Within ML-r²SCAN, the B–C antisite pair in Hf2B2C in R-3m (charge: 0) is found to have an energy required to interchange two atoms on nearby lattice sites of 0.4 eV. The As–In antisite pair in In4As3N in P-43m (charge: 0) was studied in ML-r²SCAN, where its energy required to interchange two atoms on nearby lattice sites equals 2.4 eV. Within ML-r²SCAN, the Pd–Sn antisite pair in SnPd7 in P-43m (charge: 0) is found to have an energy required to interchange two atoms on nearby lattice sites of 0.9 eV. The S–In antisite pair in LiInS2 in R-3m (charge: 0) was studied in ML-r²SCAN+rVV10, where its energy required to interchange two atoms on nearby lattice sites equals 4.9 eV. Within ML-r²SCAN+rVV10, the Ag–Si antisite pair in AgInSiS4 in I-4 (charge: 0) is found to have an energy required to interchange two atoms on nearby lattice sites of 2.8 eV. Within ML-r²SCAN, Lu and In on each other's sites in Lu17In9Ga6O48 in P21 (charge: 0) is found to have an energy required to interchange two atoms on nearby lattice sites of 0.0 eV. Ag and Sb on each other's sites in ThAgSbO in P4/nmm (charge: 0) was studied in ML-r²SCAN, where its energy required to interchange two atoms on nearby lattice sites equals 2.6 eV. The Ti–Mg antisite pair in MgTiO3 in Pnma (charge: 0) was studied in ML-r²SCAN+U, where its energy required to interchange two atoms on nearby lattice sites equals 1.0 eV. Within ML-r²SCAN, Cu and Ge on each other's sites in ZrCu6Ge4 in R-3m (charge: 0) is found to have an energy required to interchange two atoms on nearby lattice sites of 0.7 eV. The Si–Ti antisite pair in Ti2SiN4 in P21/m (charge: 0) was studied in ML-r²SCAN, where its energy required to interchange two atoms on nearby lattice sites equals 1.4 eV. The H–C antisite pair in C3H7CdNO6 in Pna21 (charge: 0) was studied in ML-r²SCAN, where its energy required to interchange two atoms on nearby lattice sites equals 1.6 eV. The Mg–Zn antisite pair in BaMgZnF6 in P-31c (charge: 0) was studied in ML-r²SCAN, where its energy required to interchange two atoms on nearby lattice sites equals -0.2 eV. Within ML-r²SCAN, N and O on each other's sites in Zr3O3N2 in Cmcm (charge: 0) is found to have an energy required to interchange two atoms on nearby lattice sites of 0.0 eV. The S–Ge antisite pair in InGeS3 in P-31m (charge: 0) was studied in ML-r²SCAN+rVV10, where its energy required to interchange two atoms on nearby lattice sites equals 4.2 eV. Within ML-r²SCAN, the Li–Al antisite pair in LiCuAl2S4 in Pc (charge: 0) is found to have an energy required to interchange two atoms on nearby lattice sites of 1.3 eV. The Co–Mn antisite pair in MnCoGa2 in P4/mmm (charge: 0) was studied in ML-r²SCAN, where its energy required to interchange two atoms on nearby lattice sites equals 0.6 eV. The Ca–Si antisite pair in CaLaZn2Si2 in P-3m1 (charge: 0) was studied in ML-r²SCAN, where its energy required to interchange two atoms on nearby lattice sites equals 3.5 eV. The Cl–Cu antisite pair in CuNi9Cl2 in R-3m (charge: 0) was studied in ML-r²SCAN, where its energy required to interchange two atoms on nearby lattice sites equals 1.9 eV. The Sr–Si antisite pair in δ-SrSiO3 (charge: 0) was studied in ML-r²SCAN, where its energy required to interchange two atoms on nearby lattice sites equals 5.7 eV. Within ML-r²SCAN, Ge and Pd on each other's sites in YPd2Ge2 in I4/mmm (charge: 0) is found to have an energy required to interchange two atoms on nearby lattice sites of 1.6 eV. Within ML-r²SCAN, In and Mg on each other's sites in Mg5In2 in Ibam (charge: 0) is found to have an energy required to interchange two atoms on nearby lattice sites of 0.7 eV. The Ba–Zn antisite pair in BaZnO2 in P-4m2 (charge: 0) was studied in ML-r²SCAN+rVV10, where its energy required to interchange two atoms on nearby lattice sites equals 2.8 eV. The P–Hf antisite pair in HfNi5P2 in Immm (charge: 0) was studied in ML-r²SCAN+rVV10, where its energy required to interchange two atoms on nearby lattice sites equals 3.3 eV. The Zr–La antisite pair in La3ZrN4 in R-3m (charge: 0) was studied in ML-r²SCAN, where its energy required to interchange two atoms on nearby lattice sites equals 0.3 eV.